Estimated by a model fitted to DFT

Formula; Theory; Remark; Work of separation [J/m²]
kesterite-type Cu2ZnSnS4(100) on top of tetragonal BiOCl(001); ML-r2SCAN+rVV10; -; 0.25
hexagonal Zr5Al3C(10-10) on top of hexagonal YGa2(10-11); ML-r2SCAN+rVV10; -; 2.39
chalcopyrite CuInTe2(001) on top of tetragonal MgF2(110); ML-r2SCAN+rVV10; -; 0.4
orthorhombic Zr2Se(100) on top of monoclinic Cu6Sn5(001); ML-r2SCAN+rVV10; -; 1.74
cubic BaMoO3(111) on top of CrSi2-type TaGe2(0001); ML-r2SCAN+rVV10; -; 2.93
orthorhombic ScSi(010) on top of monoclinic CuAl(001); ML-r2SCAN+rVV10; -; 2.66
I4/mmm NbPd3(001) on Fm-3m ScAs(100); ML-r2SCAN+rVV10; -; 2.95
tetragonal Zr2Ni(110) on top of rhombohedral LiRhO2(0001); ML-r2SCAN+rVV10; this method failed a lab check: work of separation; 1.65
hexagonal Ti(10-10) on top of NaCl-type PaAs(100); ML-r2SCAN+rVV10; -; 3.1
antifluorite Ir2P(100) on top of orthorhombic AlInN2(100) [wurtzite (11-20)]; ML-r2SCAN+rVV10; this method failed a lab check: work of separation; 3.05
tetragonal Ti2N(110) on top of rutile-type RuO2(100); ML-r2SCAN+rVV10; -; 6.85
Pt3Sn(111) on SrF2(110) (fluorite type); ML-r2SCAN+rVV10; this method failed a lab check: a work of adhesion's change between two substrates; 0.51
hexagonal Pd2Ge(11-21) on top of cubic ScPt3(111); ML-r2SCAN+rVV10; -; 3.26
Rh(111) on NiSi(011) (MnP type); ML-r2SCAN+rVV10; this method has passed no lab check, and failed one on pairs that react; 4.38
orthorhombic Cu2GeTe3(010) on top of tetragonal Ca4As2O(101); ML-r2SCAN+rVV10; this method failed a lab check: work of separation; 0.89
rhombohedral BaGeF6(11-20) on top of trigonal CaMg2Bi2(0001); ML-r2SCAN+rVV10; -; 0.58